Estimated by a model fitted to DFT

Within surrogate r²SCAN, Cr$_\text{i}$ migration in β-gallium oxide (q=+1) is found to have a migration barrier of 0.34 eV. The Lu$_\text{Sn}$-Mn$_\text{Sn}$ complex in rutile tin dioxide in P4$_{2}$/mnm was studied in estimated HSE (remark: shallow levels aren't counted), where its acceptor ionization energy (0/−1) equals 1.59 eV.